These calculated values have been blurred a little, so none is exact.

Approximate r²SCAN+rVV10 with HSE06 band edges n-type barrier height for cubic LaPt2 (111) deposited on GaSe (0001) (P63/mmc) (remark: this method failed a lab check: a barrier's change between two metals on one substrate): about 1.7 eV.
The energy of segregation to the interface from within GaAs obtained with approximate r²SCAN for the C-for-As or C-for-P substitution at the heterointerface of In0.5Ga0.5P on (001)-oriented GaAs (1.56×10¹⁴ atoms/cm²) is about 0.0 eV.
Applied to orthorhombic Mo2C (111) deposited on orthorhombic antiperovskite Sr3SiO (010) (remark: this method failed a lab check: a barrier's change between two metals on one substrate), approximate r²SCAN+rVV10 with HSE06 band edges gives the n-type barrier height as 0.75 eV.
Based on approximate r²SCAN, the energy of segregation to the interface from within Al0.25Ga0.75As for Sb incorporated on the As sublattice at the Al0.25Ga0.75As-on-GaAs(001) interface (1.56×10¹⁴ atoms/cm²) is estimated at about -0.10 eV.
The value we adopt for the approximate r²SCAN minimum segregation energy of Zr in the Mo matrix (T = 500 K) is about -0.79 eV.
Density functional theory with approximate r²SCAN+rVV10 with HSE06 band edges puts the barrier height for holes going from SiGe to PbSe for F-43m SiGe(110) on Fm-3m PbSe(110) at 0.85 eV.
Property: metastable (-/2-) level's depth below the conduction band minimum; system: an interstitial hydrogen atom next to germanium incorporated on the aluminum sublattice (H_{i}–Ge_{Al}) in wurtzite AlN (P63mc, #186); approximate HSE value: about 0.6 eV.
Approximate r²SCAN energy change on moving the impurity from the main interface site to the Si site in the second atomic layer of Si0.75Ge0.25 for the Si/Si0.75Ge0.25(001) heterostructure with Ga replacing an interfacial Ge or Si atom (1.66×10¹⁴ atoms/cm²) (remark: the alloy is an ordered stand-in): about 0.1 eV.
As for Be migration by the vacancy mechanism in ZnS (F-43m, zinc-blende, on Zn's site, paired with a vacancy of Zn, charge -2), the highest saddle-point energy for solute jumps with approximate HSE comes out at about 2.3 eV.
Entry for an interstitial carbon atom next to gallium at a substitutional site (C_{i}–Ga_{Si}) in diamond cubic Si (Fd-3m, #227): approximate HSE E_b (Ga_{Si}⁻ + C_{i}⁺ → (Ga_{Si}-C_{i})⁰, isolated defects minus complex) = about 0.94 eV.
